Estimates, from a fitted model

ML-estimated transverse sound velocity v_T [km/s]
V₀.₈₅Fe₀.₁₅ | 3.08
SrIr₀.₉₅Rh₀.₀₅O₃ [Pm3̄m] | 2.51
ZnPrFe2Sb2 | 2.30
Co₂MnSn₀.₆Sb₀.₄ | 2.96
MnTaTe₂ | 1.69
ZrTa₂ | 1.66
Co₂MnSn₀.₈₇Sb₀.₁₃ | 2.92
HoPt2C2 | 2.07
Mn₂AlC | 4.16
Mg₂Si₀.₄₃₁₂Ge₀.₀₀₈₈Sn₀.₅₅Bi₀.₀₁ | 3.55
NaSrCr₉O₁₅ | 4.11
Cu₀.₀₆Ag₀.₉₄ | 1.73
ScBr₃ (scandium bromide) | 1.66
Na₈Be₁₂.₉₉Ag₅.₀₁Sb₂₈ | 1.93
MgSiSb₂ | 2.28
NbTlGe₃O₉ [P6̄c2] | 2.73